{"formula": "amorphous Si45La36Mg19 oxide", "xc": "an ML model of a learned potential", "volumetric mass density [g/cm3]": 4.20}
{"formula": "amorphous Si75Al25 oxynitride with 19% N", "xc": "an ML model of a learned potential", "volumetric mass density [g/cm3]": 2.51}
{"formula": "amorphous Ga8As72S20 (at.%)", "xc": "an ML model of a learned potential", "volumetric mass density [g/cm3]": 4.25}
{"formula": "amorphous Ge25As12Te59Se4 (at.%)", "xc": "an ML model of a learned potential", "volumetric mass density [g/cm3]": 5.18}